Surrogate-model predictions

Compound  Functional  Remark  Work of separation W_sep [J m-2]
SrS(100) grown on RbCaF₃(110)  ML-r²SCAN+rVV10  -  0.53
I4/mmm Ca4P2O(001) on Pna21 ZnCl2(010)  ML-r²SCAN+rVV10  -  1.08
C2/m Ga4GeO8(001) on P3121 Te(10-10)  ML-r²SCAN+rVV10  -  0.36
Pt₆Si₅(001) grown on HfB₂(0001)  ML-r²SCAN+rVV10  -  4.9
I4/mcm Ta5Si3(211) on Im-3m W(110)  ML-r²SCAN+rVV10  -  5.15
HfIr₃(111) grown on PdCoO₂(0001)  ML-r²SCAN+rVV10  -  5.5
ScRh₃(100) grown on RbTbS₂(10-11)  ML-r²SCAN+rVV10  this method failed a lab check: work of separation  1.42
R-3m PtCoO2(0001) on Cmce Ga(100)  ML-r²SCAN+rVV10  -  5.07
Pd₇Se₄(100) grown on Rh(100)  ML-r²SCAN+rVV10  -  3.12
P4/mmm NbRu(101) on P6/mmm ZrB2(0001)  ML-r²SCAN+rVV10  -  5.46
Nb₂AlC(0001) grown on Si(100)  ML-r²SCAN+rVV10  this method failed a lab check: work of separation  3.94
AlF₃(01-12) grown on TeO₃(01-12)  ML-r²SCAN+rVV10  -  2.46
MoSi₂(110) grown on RuTe₂(111)  ML-r²SCAN+rVV10  this method failed a lab check: work of separation  1.85
Mg(0001) grown on TaTe₂(20-1)  ML-r²SCAN+rVV10  -  0.74
hexagonal C(0001) grown on Nb₃Sn(111)  ML-r²SCAN+rVV10  -  1
P6/mmm AlB2(10-12) on F-43m InAs(110)  ML-r²SCAN+rVV10  this method failed a lab check: work of separation  1.37
Pd(111) on a Zr-terminated CaZrO₃(010) substrate  ML-r²SCAN+rVV10  this method failed a lab check: a work of adhesion's change between two substrates  1.49
Os(10-11) grown on HoHg(100)  ML-r²SCAN+rVV10  -  4.09
Pd(110) grown on BeTe(111)B  ML-r²SCAN+rVV10  this method failed a lab check: work of separation  2.12
LaSeF(0001) grown on As₂Te₃(001)  ML-r²SCAN+rVV10  -  0.43
NbC(100) grown on PrMg₂(100)  ML-r²SCAN+rVV10  -  2.18
Al(001) on a NaF(001) substrate  ML-r²SCAN+rVV10  this method failed a lab check: a work of adhesion's change between two substrates  0.28
YF₃(010) grown on InGaSb₂(112) [zincblende (110)]  ML-r²SCAN+rVV10  -  0.3
TiN(001) on an YF₃(001) substrate  ML-r²SCAN+rVV10  this method failed a lab check: a work of adhesion's change between two substrates  1.02
Ti₄O₅(001) grown on bcc W(100)  ML-r²SCAN+rVV10  -  3.77
Cr(110) on a WC-terminated W₂C(110) substrate  ML-r²SCAN+rVV10  this method has passed no lab check, and failed one on pairs that react  4.47
YAg(100) grown on BaBr₂(100)  ML-r²SCAN+rVV10  this method failed a lab check: work of separation  0.69
Zr₃Te(110) grown on Na(110)  ML-r²SCAN+rVV10  -  1.14
P6/mmm MgB2(10-11) on Pnnm CuSe2(101)  ML-r²SCAN+rVV10  -  2
ZrB₁₂(100) grown on LiCl(100)  ML-r²SCAN+rVV10  this method failed a lab check: work of separation  0.48
Fd-3m ZrMo2(110) on P2/c ScTaO4(110)  ML-r²SCAN+rVV10  this method failed a lab check: work of separation  2.46
PbS(100) grown on NaTlO₂(10-14)  ML-r²SCAN+rVV10  -  0.54